Crystal, Symmetry, Case, Theory, Remark, Formation energy with Fermi level in mid gap [eV]
BaAl(BO3)F2, P-62c, "Be on Al's site, in the growth that favours it most", ML-r²SCAN with HSE06 band edges, further charges may be stable, 0.44
V2SiB2S5O5, C2/m, "Mo on V's site, in the growth that favours it most", ML-r²SCAN with HSE06 band edges, further charges may be stable, 0.92